Surrogate-model predictions

[ML-estimated r2SCAN meta-GGA] 4H-silicon carbide [No. 186], Asᵢ diffusion, 1- charge state: migration barrier = 1.87 eV
[surrogate r2SCAN meta-GGA] monoclinic hafnium oxide [No. 14], vacancy-mediated N diffusion on the O sublattice, 1+ charge state: migration barrier = 2.27 eV
[ML-HSE06 hybrid DFT] zinc blende ZnS [No. 216], Coᵢ diffusion, 3+ charge state: migration barrier = 1.14 eV
[ML-r2SCAN meta-GGA] tetragonal zirconia [No. 137], Siᵢ diffusion, 2+ charge state: migration barrier = 1.72 eV
[ML-estimated HSE06 hybrid DFT] θ-alumina [No. 12], vacancy-mediated Se diffusion on the O sublattice, 2+ charge state: migration barrier = 2.61 eV